{"compound": "LiPb2IO6", "space_group": "C2/m, #12", "system": "(100) surface, from the bulk band edges", "method": "ML-DFT-r2SCAN", "ionization potential [eV]": 5.7}
{"compound": "Ra4CaO5", "space_group": "P2_1, #4", "system": "(100) surface, from the bulk band edges", "method": "ML-DFT-r2SCAN", "ionization potential [eV]": 2.8}
{"compound": "CuB2Te4O16", "space_group": "P-1, #2", "system": "(100) surface, from the bulk band edges", "method": "ML-DFT-r2SCAN", "ionization potential [eV]": 8.6}
{"compound": "Li4Lu2O5", "space_group": "Cmmm, #65", "system": "(110) surface, from the bulk band edges", "method": "ML-DFT-HSE06", "ionization potential [eV]": 5.5}
{"compound": "In9Ag3Te2As6O4", "space_group": "P2_12_12_1, #19", "system": "(010) surface, from the bulk band edges", "method": "ML-r²SCAN+rVV10", "ionization potential [eV]": 5.1}
{"compound": "Ra3CdO4", "space_group": "P4/mmm, #123", "system": "(110) surface, from the bulk band edges", "method": "ML-DFT-HSE06", "ionization potential [eV]": 3.8}
{"compound": "LiGdMnO3", "space_group": "Cmcm, #63", "system": "(100) surface, from the bulk band edges", "method": "ML-DFT-HSE06", "ionization potential [eV]": 4.4}
{"compound": "Y2GeTe4", "space_group": "C2/m", "system": "(100) surface, from the bulk band edges", "method": "ML-r²SCAN+rVV10", "ionization potential [eV]": 5.1}